Surrogate-model predictions

At the surrogate hybrid DFT (HSE06) level, Geᵢ migration in θ-Al₂O₃ [C2/m] (2+ charge state) shows a migration barrier of 0.87 eV.
At the ML-estimated hybrid DFT (HSE06) level, Coᵢ migration in hexagonal BN [P6₃/mmc] (neutral charge state) shows a migration barrier of 0.12 eV.
At the ML-predicted hybrid DFT (HSE06) level, the Be–Ti complex (Beᵢ–Ti(Hf)) in ferroelectric orthorhombic HfO₂ shows a binding energy E_b ((Ti(Hf)–Beᵢ)′′ from Ti(Hf)′′ + Beᵢ×, positive means attraction) of 0.44 eV.
At the surrogate hybrid DFT (HSE06) level, Ca on Ga's site next to Ge on Ga's site in wurtzite GaN [P63mc] shows a binding energy E_b ((Ca(Ga)–Ge(Ga))× from Ca(Ga)′ + Ge(Ga)•, positive means attraction) of 0.56 eV.